ML-DFT (r2SCAN) gives Ni2In3 on 4H-SiC(000-1) an interface energy of 1.67 J/m².

ML-DFT (r2SCAN) gives a film of Yb3Ge5 on AlAs(110) an interface energy of 0.23 J/m².

ML-DFT (r2SCAN) gives a film of TiRe on Si(001), with Al segregated at the interface an interface energy of 0.39 J/m².

ML-DFT (r2SCAN) gives a film of YB12 on Ge(001) an interface energy of 1.55 J/m².

ML-DFT (r2SCAN) predicts that a film of NiAl on Cd2SeTe(001) has an interface energy of 1.25 J/m².

ML-DFT (r2SCAN) gives a film of PdSi on ZnO(0001) an interface energy of -0.50 J/m².

ML-DFT (r2SCAN) gives Zr3Ga2 on GaAs(001) an interface energy of -0.18 J/m².

ML-DFT (r2SCAN) predicts that a film of V on GaN(0001) has an interface energy of -0.84 J/m².

ML-DFT (r2SCAN) predicts that LaRh3 on CdS(10-10) has an interface energy of -0.77 J/m².

ML-DFT (r2SCAN) predicts that a film of SrSi on InGaP2(001) has an interface energy of -0.64 J/m².

ML-DFT (r2SCAN) gives a film of Zr5Si3 on AlGaN2(000-1) an interface energy of 0.39 J/m².

ML-DFT (r2SCAN) predicts that a film of ScPt on AlGaN2(10-10) has an interface energy of -0.20 J/m².

ML-DFT (r2SCAN) gives a film of Ni3Si on AlGaAs2(001) an interface energy of 1.31 J/m².

ML-DFT (r2SCAN) predicts that a film of Ru on AlGaSb2(110) has an interface energy of 0.92 J/m².

ML-DFT (r2SCAN) gives a film of PdBi2 on Si(001), with Er segregated at the interface an interface energy of 0.33 J/m².

ML-DFT (r2SCAN) gives a film of V2Ga5 on CdZnTe2(001) an interface energy of 1.02 J/m².